TaNb2CrTe8 in R3m; ML-r²SCAN; bulk modulus: 26.4 GPa
ordered BaTe0.75Se0.25 in No. 47; ML-r2SCAN+rVV10; bulk modulus: 34.3 GPa
Ru2Pd3In6Mg4 in No. 115; ML-r²SCAN; bulk modulus: 96 GPa
Co2Zn2Al3Mn3Ta2 in No. 65; ML-r²SCAN; bulk modulus: 131 GPa
La2ZnO4 in Cmce; ML-r2SCAN+U; bulk modulus: 137 GPa
Ga2InBa2Sb4 in No. 12; ML-r2SCAN+rVV10; bulk modulus: 39.8 GPa
Zr4Ir3Pd in I-43m; ML-r²SCAN; bulk modulus: 181 GPa
NiTiHf in No. 74; ML-r²SCAN; bulk modulus: 145 GPa
TiWO10P2 in No. 4; ML-r2SCAN+U; bulk modulus: 63 GPa
Ga11Al12Sc12Mg16 in No. 1; ML-r²SCAN; bulk modulus: 67 GPa
Pb3AgK5I12 in No. 6; ML-r²SCAN; bulk modulus: 11.7 GPa
Na3LaGa2 in C2/m; ML-r2SCAN+rVV10; bulk modulus: 22.5 GPa
Ni2CoSb6 in No. 162; ML-r²SCAN; bulk modulus: 97 GPa
Sr2CuIO6 in I4/m; ML-r²SCAN; bulk modulus: 118 GPa
Sr(IO3)2·H2O in No. 15; ML-r²SCAN; bulk modulus: 34.9 GPa
LiBe2NbVGaN6 in P-1; ML-r²SCAN; bulk modulus: 151 GPa